Estimated by a model fitted to DFT

MgSiN₂ (100) (Pna2₁) covered by CoSi₂ (111) (Fm3̄m) by surrogate r2SCAN+rVV10 (remark: this method failed a lab check: work of separation) → ideal work of separation (W_sep) 1.97 J/m2
Zr (101̄0) (P6₃/mmc) covered by Ru (101̄1) (P6₃/mmc) by surrogate r2SCAN+rVV10 → ideal work of separation (W_sep) 5.22 J/m2
TiAl (101) deposited on CaWO₄ (001) (scheelite type) by surrogate r2SCAN+rVV10 (remark: this method failed a lab check: a work of adhesion's change between two substrates) → separation work 1.44 J/m2
La (001) deposited on NbSi₂ (0001) (C40 type) by surrogate r2SCAN+rVV10 (remark: this method has passed no lab check, and failed one on pairs that react) → separation work 2.65 J/m2
Ta₂B (101) (I4/mcm) covered by PtSe₂ (0001) (P3̄m1) by surrogate r2SCAN+rVV10 → ideal work of separation (W_sep) 2.21 J/m2
BiVO₄ (010) (C2/c) covered by Ag (100) (Fm3̄m) by surrogate r2SCAN+rVV10 (remark: this method failed a lab check: work of separation) → ideal work of separation (W_sep) 0.85 J/m2
Pm-3m YB6(110) on Pm-3m KMgF3(100) by surrogate r2SCAN+rVV10 (remark: this method failed a lab check: work of separation) → ideal work of separation (W_sep) 1.01 J/m2
Pb₃O₄ (100) (Pbam) covered by SnSe₂ (0001) (P3̄m1) by surrogate r2SCAN+rVV10 → ideal work of separation (W_sep) 0.24 J/m2
K (110) (Im3̄m) covered by NiSb₂ (101) (Pnnm) by surrogate r2SCAN+rVV10 → ideal work of separation (W_sep) 1.09 J/m2
BaO₂ (001) (I4/mmm) covered by Mn₂Au (001) (I4/mmm) by surrogate r2SCAN+rVV10 (remark: this method failed a lab check: work of separation) → ideal work of separation (W_sep) 3.45 J/m2
P4/nmm CuMnAs(100) on Cmcm NiB(110) by surrogate r2SCAN+rVV10 → ideal work of separation (W_sep) 2.84 J/m2
V₃Si (110) (Pm3̄n) covered by YCo₅ (112̄1) (P6/mmm) by surrogate r2SCAN+rVV10 → ideal work of separation (W_sep) 4.46 J/m2